Calculated results with some random noise added

[approximate HSE06] bulk 2H-MoS2, C on S's site next to Se on S's site (remark: C_S–Se_S(-2) has its parts in two layers): binding energy for C_S(-2) + Se_S(0) → C_S–Se_S(-2) = 0.18 eV
[approximate HSE06] 4H-SiC, Be_Si substitutional defect next to B at a site normally held by Si: (-1/-2) level measured from the valence band maximum = 1.17 eV
[approximate HSE06] wurtzite AlN (P63mc), gallium on the aluminum site paired with a zirconium atom occupying an aluminum site: binding energy associated with Ga_Al(0) + Zr_Al(-1) → Ga_Al–Zr_Al(-1) = 0.11 eV
[approximate HSE06] 3C-GaP, complex of a Te_P substitution and Te substituting for P (remark: the host may rearrange around Te_P–Te_P(0)): fixed-charge binding energy for Te_P(+1) + Te_P(+1) + 2 e⁻ → Te_P–Te_P(0) = -0.01 eV
[approximate HSE06] bixbyite In2O3, nearest-neighbour configuration of the C-on-O substitution and Mo on the In sublattice (remark: a level of C_O–Mo_In may be missing; at or just beyond a band edge in HSE06): +1/0 charge-state transition energy above the VBM = 2.8 eV
[approximate HSE06] HfSiO4 (I41/amd), Si_Hf-V_Hf complex (remark: the host may rearrange around Si_Hf–v_Hf(+2); the host may rearrange around Si_Hf–v_Hf(+1)): (+2/+1) level measured from the valence band maximum = 0.36 eV
[approximate HSE06] monoclinic ZrO2 (P21/c), Ti at a site normally held by Zr and interstitial F on neighbouring sites (remark: Ti_Zr–F_i can rearrange into a lower defect; F_i can rearrange into a lower defect): reaction energy gain for Ti_Zr(-1) + F_i(-1) → Ti_Zr–F_i(-2) = 0.06 eV
[approximate r2SCAN] YOF, P on interstitial sites in charge state +5, rhombohedral (remark: r2SCAN's barrier changed by -0.77 eV from the smaller supercell to the larger, so it may not be converged in the cell's size; In r2SCAN another form that isn't compact lies up to 0.1 eV below the one that the barrier counts from; In r2SCAN the search met a form with two or more host atoms on other elements' sites, 4.0 eV under the path's top; The r2SCAN search in 96 sites also met a path whose top is at only about 1.8 eV; The lowest form's or the saddle's largest moves, in the smaller cell and then in HSE06, add up to over 0.8 Å, so HSE06's value is less sure): migration enthalpy (within the (0 0 1) plane) = 2.3 eV
[approximate r2SCAN] Si2N2O (Cmc21), Ge in interstitial configuration in the +2 charge state, orthorhombic: migration barrier (along [0 0 1]) = 0.74 eV
[approximate HSE06] LiTaO3 (R3c), interstitial cobalt diffusion, rhombohedral, charge +3 (remark: At the highest saddle the closed shell isn't the lowest electronic state; If the spin changes on the way, to 2 unpaired electrons, the barrier in r2SCAN could be as low as 1.93 eV; If the spin changes on the way, to 2 unpaired electrons, the barrier in HSE06 could be as low as 1.76 eV; If the spin changes on the way, to 4 unpaired electrons, the barrier in r2SCAN in the smaller cell could be as low as 2.35 eV): migration enthalpy (in all three dimensions) = 3.24 eV
[approximate HSE06] β-Ga2O3, substitutional nitrogen on the oxygen sublattice beside beryllium replacing a gallium atom (remark: Be_Ga–N_O(+2) has rearranged away from the named sites; the host may rearrange around Be_Ga–N_O(+2)): charge-conserving binding energy for Be_Ga(0) + N_O(+2) → Be_Ga–N_O(+2) = 1.81 eV
[approximate HSE06] rutile SnO2, Ga_Sn-H_i complex: binding energy when E_F lies at the conduction band's bottom = 1.16 eV
[approximate HSE06] α-Al2O3, Cl atom occupying an O site paired with a H interstitial: equilibrium binding energy at mid-gap = 0.5 eV
[approximate HSE06] β-Si3N4, Mg on Si's site next to Ti on Si's site: charge-conserving binding energy for Mg_Si(-1) + Ti_Si(0) → Mg_Si–Ti_Si(-1) = -0.24 eV
[approximate HSE06] crystalline InGaZnO4, with Ga and Zn ordered in rows, F_O-W_In pair (remark: at or just beyond a band edge in HSE06): energy of the +2/+1 transition above the valence band top = 3.87 eV
[approximate HSE06] monoclinic HfO2, substitutional Sc on the Hf site with the Lu-on-Hf substitution as its nearest neighbour: Fermi-level-dependent binding energy at mid-gap = -0.11 eV
[approximate HSE06] α-quartz SiO2, substitutional Mg on the Si site as a nearest neighbour of the C_Si substitutional defect (remark: C_Si–Mg_Si can rearrange into a lower defect; the host may rearrange around Mg_Si(0)): binding energy of the neutral pair = 1.46 eV
[approximate HSE06] Hf0.5Zr0.5O2 in hafnia's polar orthorhombic form, with Hf and Zr in alternate (001) planes, Ga on Hf's site next to Ta on Hf's site: ε(+1/0) above the valence band maximum = 0.55 eV
[approximate HSE06] diamond (C), S substituting for C next to a vacant C site: ε(0/-1) measured down from the conduction band edge = 1.36 eV
[approximate HSE06] Y3Al5O12 (Ia-3d), interstitial Sb diffusion, garnet, charge +5 (remark: In r2SCAN a form with the displaced host atom further from the guest, or the host further rearranged, lies up to 0.6 eV below the lowest compact form): energy barrier for diffusion (excluding formation) (in all three dimensions) = 2.44 eV
[approximate r2SCAN] MgO (Fm-3m), In migration by the interstitial mechanism, rock-salt, charge +3 (remark: In r2SCAN a form with the displaced host atom further from the guest, or the host further rearranged, lies up to 0.9 eV below the lowest compact form): migration barrier (in all three dimensions) = 1.39 eV
[approximate HSE06] diamond-cubic Ge (Fd-3m), As occupying one Ge site as a nearest neighbour of the P-on-Ge substitution: binding energy for As_Ge(+1) + P_Ge(+1) → As_Ge–P_Ge(+2) = -0.89 eV
[approximate HSE06] zinc-blende CdTe, Ga_Cd substitutional defect and Ga occupying one Cd site on neighbouring sites: stabilization energy of the pair in Ga_Cd(+1) + Ga_Cd(+1) → Ga_Cd–Ga_Cd(+2) = -0.36 eV
[approximate HSE06] silicon, nearest-neighbor pair of a Fe atom at an interstitial site and In in place of one Si atom: ε(+1/0) above the valence band maximum = 0.06 eV